According to ML-r²SCAN+rVV10, monolayer GeSe on Ni(111) has a work of adhesion W$_{adh}$ for rigid separation of 2.09 J m⁻².

According to ML-r²SCAN+rVV10, the monolayer α-In$_{2}$Se$_{3}$ (octahedral In down)/Ga(010) interface has a work of adhesion W$_{adh}$ for rigid separation of 1.82 J m⁻².